Approximate values: calculated results with some random noise added.

The table lists the approximate r2SCAN (Ansatz, on a learned potential's structure, coarse mesh) mean segregation energy ΔE_seg per point defect for the Cu Σ9(221) GB with interstitial C (sites 1 and 3) and substitutional O (large-volume site) and S (small-volume site) as -0.75 eV.
For a Σ = 19 (331) grain boundary in Rh with S inserted into cavity 1, approximate r2SCAN (Ansatz, on a learned potential's structure, mesh ang: 32) gives the mean segregation energy ΔE_seg per point defect as -1.32 eV.
In approximate r2SCAN (VASP, on a learned potential's structure, coarse mesh), the mean segregation energy ΔE_seg per point defect associated with Rh Σ7(123) GB + H_i (site 1) + S_i (site 3) + H_Rh (loose site) + P_Rh (tight site) is about -0.8 eV.
The approximate r2SCAN value of the mean segregation energy ΔE_seg per point defect for a Σ5(210) copper grain boundary (2-fold cell) with sulfur segregated to interstitial site 3 and carbon to the compressed substitutional site is about -0.5 eV.
Evaluating the mean segregation energy ΔE_seg per point defect for the W Σ17(530) grain boundary (structure II) co-doped with interstitial B (site 1) and interstitial C (site 2) with approximate r2SCAN (Ansatz, relaxing) gives about -3.86 eV.
Approximate r2SCAN puts the mean segregation energy ΔE_seg per point defect for a (10-13) GB in Ru with C and O interstitials at sites 1 and 2 respectively at about -0.73 eV.
Applied to the C-doped Ru (10-11) GB (interstitial site 2), approximate LDA (Quantum ESPRESSO, on a learned potential's structure, mesh ang: 32) gives the mean segregation energy ΔE_seg per point defect as -0.9 eV.
For a system consisting of Rh Σ5(210) GB + P_i (site 1, ×2 cell), the approximate LDA (VASP, on a learned potential's structure) mean segregation energy ΔE_seg per point defect is about -2.40 eV.
This section concerns the Ir Σ7(123) GB with P and C interstitials at sites 2 and 3 respectively, whose mean segregation energy ΔE_seg per point defect in approximate LDA (VASP, on a learned potential's structure, mesh ang: 32) is -0.87 eV.
For the mean segregation energy ΔE_seg per point defect of a Σ11(113) grain boundary in Rh with O in hole 1, approximate HSE06 (VASP, on a learned potential's structure, coarse mesh) yields about -0.42 eV.
System: Cu Σ11(113) GB + O_Cu (loose site, 4× cell); functional: approximate r2SCAN; mean segregation energy ΔE_seg per point defect: 0.33 eV.
The approximate HSE06 (Ansatz, on a learned potential's structure, mesh ang: 32) mean segregation energy ΔE_seg per point defect for a Σ17(410) copper grain boundary with oxygen replacing the host atom at the roomy site is -0.56 eV.
